# Machine-learning estimates

MgMoO4 [P2/c], neutral molybdenum vacancy, Mo-rich
functional: ML-r2SCAN meta-GGA
ΔM_tot: 0.02 μB

Ni3AuSi6 [R-3m], neutral silicon vacancy, Si-rich
functional: ML-r2SCAN meta-GGA
ΔM_tot: 0.00 μB